Approximate values from a learned model for materials that may not exist (not first-principles results)

Calculations on triclinic Ba2As6O11 [P1, No. 1] with ML-r2SCAN meta-GGA (remark: without LO-TO splitting) yield a highest phonon wavenumber at q = 0 (without LO–TO splitting) of 849 1/cm.
Calculations on Ba3CaNi2W2O12 [P-1] with ML-r2SCAN+U (remark: without LO-TO splitting) yield a highest phonon wavenumber at q = 0 (without LO–TO splitting) of 837 1/cm.